Neural-network predictions for real and hypothetical materials (not first-principles results)

Mg2SiCu (P2_1/m) was studied in ML-r2SCAN meta-GGA, where its average interband ε₂ between 800 and 2500 nm equals 21.
The (10-17) surface of Ca4MgTe5 (R-3m) (from the bulk band edges) was studied in ML-r2SCAN+rVV10, where its EA equals 2.9 eV.
Within ML-HSE06 hybrid DFT, the (03-2) surface of BaICl (barium chloride iodide) (P1) (from the bulk band edges) is found to have an EA of 1.9 eV.
the interface of CdS0.8125Se0.1875 with In0.3125Al0.6875As0.875P0.125 grown on AlAs0.25Sb0.75(001) was studied in ML-HSE06 with spin–orbit coupling, where its predicted Eg(CdS0.8125Se0.1875) equals 1.8 eV.
Rb2CdInAgSe6 (Cm) was studied in ML-r2SCAN+rVV10, where its electron effective mass along the c axis equals 0.6 mₑ.
Within ML-r2SCAN with spin–orbit coupling, Ba4SiCl4 (C2/m) is found to have a bandgap (r2SCAN, SOC included) of 0.5 eV.
Within ML-r2SCAN meta-GGA, Y6Ni2Pb (Immm) is found to have an electronic density of states at the Fermi level N(EF) of 0.8 per eV per atom.
Ba2Ag5Rh5Au4 (Cmm2) was studied in ML-r2SCAN meta-GGA, where its Pugh's ratio B/G equals 2.7.
A H interstitial (H_i) in V2O3(SeO4)2 (C2/c) was studied in ML-r2SCAN with HSE06 band edges (remark: further charges may be stable), where its (0/+1) charge transition level below the CBM equals 1.4 eV.
Sc6Al2Ga6Fe6Co11 (P312) was studied in ML-r2SCAN meta-GGA, where its spin polarisation at the Fermi level equals -15 %.
Within ML-r2SCAN meta-GGA, SrNaTeF (P4/nmm) is found to have an electron polaron stabilization energy of 56 meV.
In3Cu2Si3Ir4 (P6_3/mmc) was studied in ML-r2SCAN meta-GGA, where its unscreened intraband plasma energy equals 4.0 eV.
scandium trialuminide (111) deposited on C40-structured tantalum disilicide (11−21) was studied in ML-r2SCAN+rVV10 (remark: this method failed a lab check), where its work of adhesion Wad (at most 2γ_metal) equals 2.8 J m-2.
Ba9Mg3Zr2Zn17 (P-31m) was studied in ML-r2SCAN meta-GGA, where its DOS at EF equals 0.56 per eV per atom.
Zn6Ni3Ag10Rh4Pb3F48 (P-1) was studied in ML-r2SCAN shifted to the HSE06 gap with spin–orbit coupling, where its η_max of an ideal 0.5 μm thick solar cell (direct transitions only) equals 12 %.
Nd5As2O10Br (C2/m) was studied in ML-r2SCAN meta-GGA, where its lower limit of lattice thermal conductivity equals 0.9 W m-1 K-1.
LaCu3O4 (Pm-3n) was studied in ML-r2SCAN+U, where its spontaneous magnetization equals 0.08 T.
Within ML-r2SCAN shifted to the HSE06 gap, LaNbCd3Cl2O6 (Pca2_1) is found to have a refractive-index anisotropy at 589 nm of 0.03.
Within ML-r2SCAN+rVV10 shifted to the HSE06 gap, Ta2Zn2Te3BrCl19 (Pmmm) is found to have a refractive index extrapolated to infinite wavelength of 2.1.
BaCaBi4Pd2Rh2 (P4/nmm) was studied in ML-r2SCAN+rVV10, where its maximum plasma frequency equals 4.3 eV.
Ru3Pd (Fm-3m) was studied in ML-r2SCAN meta-GGA, where its spontaneous magnetization equals 0.05 T.
Within ML-r2SCAN meta-GGA, BaEuSi4N7 (P6_3mc) (T/K = 300) is found to have a v_median of heat-carrying phonons of 3.7 km s⁻¹.
Within ML-r2SCAN meta-GGA, SrCaCu10 (Pmmm) is found to have an ε″(633 nm) of 10.
Within ML-r2SCAN meta-GGA, Sr6Cu2Ag (Immm) is found to have a Young modulus of 25 GPa.